| Compound | Theory | Interface energy per unit area [J m-2] |
|---|---|---|
| NiGa/Si(111) Schottky junction, with Sb segregation | ML-r2SCAN meta-GGA | 0.56 |